Properties predicted by machine learning for real and hypothetical materials (not first-principles results).

Formula, Symmetry, Functional, Result
Y2Ni4MgTa3, P-4m2, ML-r²SCAN, universal anisotropy index 0.33
Ti2Zn2In, P4/m, ML-r²SCAN, cohesive energy 3.16 eV/atom